Formula	Space group	Functional	Remark	Magnetic moment [μB/atom]
Cu2Ga2O5	Pnma, #62	ML-HSE06	-	0.000
Mn2VTe4	P-1, #2	ML-r2SCAN	-	1.401
DySe (dysprosium monoselenide)	Fm-3m, #225	ML-r2SCAN	4f moments left out	0.000
AlSiO3	P21, #4	ML-PBEsol	-	0.000